Estimates from a network trained on simulations for known or invented materials

When monolayer MoSi2N4 on Ti2CCl2 is calculated with ML-r2SCAN+rVV10, the unrelaxed separation energy per unit area is 0.29 J/m2.

We ran ML-r2SCAN+rVV10 on monolayer PtTe2 on HfTe2 and found that its unrelaxed separation energy per unit area is 0.25 J/m2.

When a Cu3Au(111) contact to monolayer GaSe is calculated with ML-r2SCAN+rVV10, the unrelaxed separation energy per unit area is 0.56 J/m2.

When monolayer GaTe on ZrN(100) is calculated with ML-r2SCAN+rVV10, the unrelaxed separation energy per unit area is 1.00 J/m2.

We ran ML-r2SCAN+rVV10 on a Re(10-10) contact to monolayer Bi2Te3 and found that its unrelaxed separation energy per unit area is 3.25 J/m2.

We ran ML-r2SCAN+rVV10 on a WSi2(110) contact to monolayer HfS2 and found that its unrelaxed separation energy per unit area is 0.80 J/m2.

When monolayer antimonene on Ni(111) is calculated with ML-r2SCAN+rVV10, the unrelaxed separation energy per unit area is 1.63 J/m2.

We ran ML-r2SCAN+rVV10 on a ZrTe2 contact to monolayer WS2 and found that its unrelaxed separation energy per unit area is 0.27 J/m2.

We ran ML-r2SCAN+rVV10 on an Au(110) contact to monolayer WSe2 and found that its unrelaxed separation energy per unit area is 0.75 J/m2.

We ran ML-r2SCAN+rVV10 on a Ta(111) contact to monolayer WSSe (Se side down) and found that its unrelaxed separation energy per unit area is 1.20 J/m2.

When monolayer BiOCl on Ir(111) is calculated with ML-r2SCAN+rVV10, the unrelaxed separation energy per unit area is 0.43 J/m2.

When a ZrN(100) contact to monolayer BiOCl is calculated with ML-r2SCAN+rVV10, the unrelaxed separation energy per unit area is 0.99 J/m2.